Task: estimate the ML-r2SCAN with HSE06's shift result for amorphous 62.6Ta2O5-21.1GeO2-16.3BaO (mol%) (remark: a learned potential made the glass; this method failed a lab check).
Answer: estimated Eg (Tauc) 4.77 eV

Q: What does ML-r2SCAN with HSE06's shift give for amorphous 59.2ZrO2-29.1ZnO-11.7Al2O3 (mol%) (remark: a learned potential made the glass; this method failed a lab check)?
A: The estimated Eg (Tauc) is 5.11 eV.

Task: estimate the ML-r2SCAN with HSE06's shift result for amorphous Te58Nb31Hf6Zr5 oxide (remark: a learned potential made the glass; this method failed a lab check).
Answer: estimated Eg (Tauc) 3.68 eV

Q: What does ML-r2SCAN with HSE06's shift give for amorphous 60.4ZrO2-29.7SiO2-9.9La2O3 (mol%) (remark: a learned potential made the glass; this method failed a lab check)?
A: The estimated Eg (Tauc) is 5.42 eV.